Formula & Method & Remark & Tensile modulus [GPa] \\
\hline
Al-As-Se-S glass (24 at.% As, 22 at.% Se and 18 at.% S, balance Al) & ML-r²SCAN+rVV10 & a learned potential made the glass & 45.3 \\